Machine-learning estimates, not calculations

Compound & Case & Method & Binding energy of the pair in charge state +2 [eV] \\
\hline
monoclinic HfO2 & N on O's site next to Sc on Hf's site & ML-estimated HSE06 & 1.29 \\